1. YPt₂ on an AlGaN₂(0001) substrate: ML-r2SCAN with HSE06 band edges (remark: this method failed a lab check) Schottky barrier to the conduction band 1.99 eV
2. Al(001) on Hf-ended SrHfO3(010) (orthorhombic perovskite structure): ML-r2SCAN+rVV10 with HSE06 band edges Schottky barrier to the conduction band 1.74 eV
3. Si0.1875Ge0.8125/Si0.78125Ge0.21875 on Si0.75Ge0.25(001): ML-HSE06 + SOC (remark: this method failed a lab check) conduction-band edge of Si₀.₇₈₁₂₅Ge₀.₂₁₈₇₅ above that of Si₀.₁₈₇₅Ge₀.₈₁₂₅ -0.28 eV
4. La₂Be₂O₅ in C2/c: ML-r2SCAN mean κ_lat at room temperature with no phonon–isotope scattering (r2SCAN phonon BTE) 2.48 W/m·K
5. C6H6Cl2InN2S2 in C2/c, (101) surface, from the bulk band edges: ML-HSE06 ionization potential 7.11 eV
6. Pd2AgSn2 in P-3m1: ML-r2SCAN formation energy from the elements -0.33 eV/atom
7. amorphous aluminum boron lanthanum oxynitride (B/(Al+B+La) = 0.28, La/(Al+B+La) = 0.23, N/(N+O) = 0.22): ML-r2SCAN with HSE06's shift (remark: a learned potential made the glass; this method failed a lab check) predicted Tauc bandgap E_g 4.88 eV
8. Rb₃Ag₂GaS₄ in P2₁/c: ML-HSE06 predicted band-gap energy 3.06 eV